These calculated values have been blurred a little, so none is exact

crystal; symmetry; system; theory; remark; result
C54 TiSi2; -; Ni_Ti bound to a nearest-neighbour Ti vacancy; approximate r2SCAN; -; energy barrier for diffusion (excluding formation) (along [1 1 0]) 3.49 eV
Si3N4; P63/m; interstitial Zn diffusion, β-phase, charge 0; approximate HSE06; -; migration barrier (along [0 0 1]) 0.07 eV
BN; -; mobile interstitial Ti, q = +2, zinc-blende; approximate r2SCAN; -; migration energy (in all three dimensions) 1.15 eV
HfSiO4; I41/amd; Mo migration by the interstitial mechanism, zircon-type, charge +2, unpaired electrons: 2; approximate HSE06; -; rate-limiting migration barrier (along [0 0 1]) 1.49 eV
AlAs; F-43m; migration of interstitial Mg, zinc-blende, charge +2; approximate r2SCAN; -; migration energy (in all three dimensions) 1.03 eV
TiO2; P42/mnm; O-site C with an adjacent O vacancy in the 0 charge state, rutile; approximate r2SCAN; The test that the top is a first-order saddle didn't settle; migration enthalpy (in all three dimensions) 1.74 eV
Al; -; Ta_Al + V_Al complex, fcc; approximate r2SCAN; -; migration enthalpy (in all three dimensions) 2.45 eV
BeO; P63mc; Ag migration by the interstitial mechanism, wurtzite, charge +1; approximate HSE06; In r2SCAN a form with the displaced host atom further from the guest, or the host further rearranged, lies up to 0.2 eV below the lowest compact form; kinetic barrier to long-range diffusion (within the (0 0 1) plane) 0.87 eV
rutile GeO2; -; C in interstitial configuration carrying total charge +2; approximate r2SCAN; -; migration barrier (in all three dimensions) 3.12 eV
zinc-blende ZnSe; -; Be(Zn) diffusing via V(Zn) in the -2 charge state; approximate r2SCAN; -; hopping barrier for long-range diffusion (in all three dimensions) 1.7 eV
HfO2; P21/c; Cr atom at an interstitial site, q = +3, monoclinic, unpaired electrons: 3; approximate r2SCAN; -; migration barrier (along [1 0 1]) 2.09 eV
tetragonal SrTiO3; -; +4 state of interstitial Ge; approximate HSE06; -; migration barrier (in all three dimensions) 0.86 eV
rhombohedral LiTaO3; -; diffusing C interstitials with charge +4; approximate r2SCAN; In r2SCAN a form with the displaced host atom further from the guest, or the host further rearranged, lies up to 0.2 eV below the lowest compact form; migration energy (in all three dimensions) 1.16 eV
SiO2; P3221; platinum migration by the interstitial mechanism, α-quartz, charge +2; approximate HSE06; -; rate-limiting migration barrier (along [0 0 1]) 0.7 eV
GaAs; -; substitutional Zn on the Ga sublattice diffusing with a Ga vacancy in the -4 charge state, zinc-blende; approximate r2SCAN; The guest and the vacancy have formal charges of one sign, so they may repel, and be kept together only by the definition; activation energy for migration (in all three dimensions) 1.91 eV
Si; Fd-3m; Sb on Si moving with a neighbouring V_Si in charge state -1, diamond-cubic; approximate r2SCAN; -; hopping barrier for long-range diffusion (in all three dimensions) 1.34 eV
Y3Al5O12; Ia-3d; Be interstitial in charge state +2, garnet; approximate r2SCAN; -; diffusion barrier (in all three dimensions) 1.25 eV
rhombohedral YOF; -; Ti_Y bound to a nearest-neighbour Y vacancy in the -2 charge state; approximate r2SCAN; "In r2SCAN the search met a form with two or more host atoms on other elements' sites, 2.3 eV under the path's top; The lowest form's or the saddle's largest moves, in the smaller cell and then in HSE06, add up to over 0.8 Å, so HSE06's value is less sure"; migration enthalpy (within the (0 0 1) plane) 3.09 eV
Pt; Fm-3m; Ni on the Pt site paired with a Pt vacancy, fcc; approximate r2SCAN; -; migration enthalpy (in all three dimensions) 1.6 eV
fluorite CaF2; -; Zr(i), q = +4; approximate r2SCAN; "2 of the search's elastic bands or relaxations gave no result, which could hide a lower path; In r2SCAN a form with the displaced host atom further from the guest, or the host further rearranged, lies up to 0.8 eV below the lowest compact form; The r2SCAN search in 324 sites also met a path whose top is at only about 2.4 eV; The lowest form's or the saddle's largest moves, in the smaller cell and then in HSE06, add up to over 0.8 Å, so HSE06's value is less sure"; kinetic barrier to long-range diffusion (in all three dimensions) 2.63 eV
ZrO2; P21/c; S_i in charge state -2, monoclinic; approximate r2SCAN; "r2SCAN's barrier changed by +0.90 eV from the smaller supercell to the larger, so it may not be converged in the cell's size; The r2SCAN search in 240 sites also met a path whose top is at only about 1.1 eV"; migration barrier (within the (1 0 0) plane) 2.26 eV
GaP; F-43m; mobile interstitial Ar carrying total charge 0, zinc-blende; approximate r2SCAN; -; rate-limiting migration barrier (in all three dimensions) 0.95 eV
orthorhombic Si2N2O; -; diffusing Cl interstitials in charge state +1; approximate r2SCAN; -; activation energy for migration (along [0 0 1]) 1.06 eV
InGaAs2; P-4m2; interstitial H, q = +1, ordered zinc-blende; approximate r2SCAN; -; activation energy for migration (along [0 1 0]) 0.63 eV
ZnS; F-43m; B on interstitial sites in the -1 charge state, zinc-blende; approximate HSE06; -; activation energy for migration (in all three dimensions) 0.87 eV
La2O3; P-3m1; Cu in interstitial configuration in charge state +2, hexagonal, unpaired electrons: 1; approximate r2SCAN; The lowest form's or the saddle's largest moves, in the smaller cell and then in HSE06, add up to over 0.8 Å, so HSE06's value is less sure; migration enthalpy (within the (0 0 1) plane) 0.22 eV
Al2O3; -; vacancy-assisted Be on Al sites (with V_Al) in charge state -4, θ-phase; approximate r2SCAN; The guest and the vacancy have formal charges of one sign, so they may repel, and be kept together only by the definition; rate-limiting migration barrier (along [0 1 0]) 1.71 eV
cuprite Cu2O; -; Sn_i with charge 0; approximate r2SCAN; The lowest form's or the saddle's largest moves, in the smaller cell and then in HSE06, add up to over 0.8 Å, so HSE06's value is less sure; rate-limiting migration barrier (in all three dimensions) 0.78 eV
HfZrO4; -; +1 state of Ag in interstitial configuration, ordered ferroelectric; approximate r2SCAN; -; migration barrier (along [1 0 0]) 1.59 eV
In2O3; Ia-3; interstitially diffusing W, q = +6, bixbyite; approximate HSE06; "r2SCAN's barrier changed by -1.14 eV from the smaller supercell to the larger, so it may not be converged in the cell's size; In r2SCAN a form with the displaced host atom further from the guest, or the host further rearranged, lies up to 1.2 eV below the lowest compact form"; migration enthalpy (in all three dimensions) 1.94 eV
zinc-blende ZnTe; -; Ca_Zn–V_Zn pair with charge -2; approximate r2SCAN; -; diffusion barrier (in all three dimensions) 1.76 eV